ML estimates for materials that may not exist (not calculations)

* Sc3Pt3Ga8 (space group C2/m): ML-DFT (r2SCAN) plasma frequency ωp 3.2 eV
* neodymium rhodium phosphide (NdRh3P2) (space group C2/m): ML-DFT (r2SCAN) modulus of elasticity in shear 82 GPa
* CsHgGaSe3 (space group C2/c): ML-DFT (r2SCAN) (remark: without LO-TO splitting) highest phonon wavenumber at q = 0 (without LO–TO splitting) 272 cm-1
* Ir (iridium) (space group Fm-3m), isolated Ca solute atom: ML-DFT (r2SCAN) enthalpy of dissolution of the solute from its elemental form 0.8 eV
* Ti-Ag-Al compound TiAg2Al5 (space group Pmma), (100) slab: ML-r²SCAN+rVV10 WF 4.4 eV
* Ti2Tm2O5S2 (space group P2_1): ML-r²SCAN+rVV10 formation energy -3.2 eV per atom
* La-Pd-Hg compound LaPd4Hg5 (space group C2/m): ML-DFT (r2SCAN) plasma frequency ωp 4.0 eV
* Ag2Al2SeTe3 (space group C2), Te vacancy, in the growth that favours it most: ML-r²SCAN with HSE06 band edges (remark: further charges may be stable) midgap formation energy 2.2 eV
* Sr2VN3 (space group Cmce), V vacancy: ML-r²SCAN with HSE06 band edges (remark: further charges may be stable) charge-state transition level (+/0) referenced to the VBM 1.8 eV
* Mn2BaErGe2C (space group Cm): ML-DFT (r2SCAN) bulk elastic modulus 64 GPa
* KVN2 (space group C2/c): ML-hybrid DFT (HSE06) electronic dielectric constant 5.3
* strontium manganese fluoride (SrMnF4) (space group Cmc2_1), (010) slab, from the bulk band edges: ML-r²SCAN+U ionization energy 6.0 eV